Approximate values from a learned model for real and hypothetical materials

crystal; symmetry; system; theory; result
Ba₃Ge₃PtO₁₃; P1̄, #2; temp. 300 K; ML-r2SCAN; monoisotopic lattice thermal conductivity 1.79 W/mK
Mg₂FeAsO₆; R3, #146; -; ML-r2SCAN; r2SCAN-BTE orientationally averaged lattice thermal conductivity at room temperature in the isotopically pure limit 12.0 W/mK
BaGaPO; P3m1, #156; temp. 300 K; ML-r2SCAN; monoisotopic lattice thermal conductivity 5.4 W/mK
Li3AgBr4; Pmn21; at 300 K; ML-r²SCAN+rVV10; monoisotopic lattice thermal conductivity 0.94 W/mK
Li₅GaF₈; Cmmm, #65; temp. 300 K; ML-r2SCAN; monoisotopic lattice thermal conductivity 3.5 W/mK
CdAl₄O₇; C2/c, #15; temp. 300 K; ML-r2SCAN; monoisotopic lattice thermal conductivity 8.1 W/mK
Li9Ge3Se11S3; Cm; temperature: 300; ML-r2SCAN; r2SCAN-BTE orientationally averaged lattice thermal conductivity at room temperature in the isotopically pure limit 1.26 W/mK
BaMg₂P₂O₈; R3̄, #148; temp. 300 K; ML-r2SCAN; monoisotopic lattice thermal conductivity 4.6 W/mK